| Compound | Symmetry | System | Method | Remark | Result |
|---|---|---|---|---|---|
| Ba0.5Pb0.5Hf0.75Ge0.25O3/AgSbO3 interface grown on BaTiO3(001) | - | - | an ML model of a dielectric-dependent hybrid+SOC | this method failed a lab check | VBO (Ba0.5Pb0.5Hf0.75Ge0.25O3 − AgSbO3) -0.07 eV |
| F-43m ZnS(110) covered by P63/mcm Hf5Si3(10-10) | - | - | ML-r2SCAN+rVV10 with HSE06 band edges | this method failed a lab check | electron injection barrier 0.98 eV |
| NiBi3 | P-6m2 | (21-30)-oriented surface | ML-RPBE | - | RPBE ΔE_ads(*H) 0.19 eV |
| Ca3Co(CO)3 | P63/m | - | ML-DFT (r2SCAN) | - | m_h* 7.4 mₑ |
| β-(InxGa1−x)2O3 (x = 0.125)/β-Al1.25In0.5Ga0.25O3 interface grown on β-Al1.25Ga0.75O3(001) | - | - | an ML model of a dielectric-dependent hybrid+SOC | this method failed a lab check | CBO (β-Al1.25In0.5Ga0.25O3 − β-In0.25Ga1.75O3) 0.59 eV |
| AuPS4 | P-1 | chlorine dopant on a sulfur site | ML-DD-RSH-CAM | further charges may be stable | (0/+) CTL above the VBM 0.77 eV |
| ErS on Si(111), with segregated As | - | - | ML-r2SCAN with HSE06 band edges | this method failed a lab check; 4f levels left out | electron injection barrier 0.45 eV |
| Hf2GeN4 | Pbam | absolute temperature 300 K | ML-DFT (r2SCAN) | - | isotope-pure lattice thermal conductivity (LTC) 8.4 W/m·K |
| AlSn4TeAsO9 | Cmc21 | - | ML-hybrid DFT (HSE06) | - | predicted E_g 2.99 eV |
| Sc3V2Ni3F19 | I4mm | - | ML-r2SCAN+U | - | elastic shear modulus 39.5 GPa |
| largely disordered WPt/a-Al2O3, interfacial oxygen 7 nm⁻² | - | - | ML-DFT (r2SCAN) | a learned potential made the glass | ideal work of separation with unrelaxed surfaces 1.88 J/m^2 |
| Mg2MnB3 | R-3m | - | ML-DFT (r2SCAN) | - | bulk resistivity at room temperature 23.0 uOhm cm |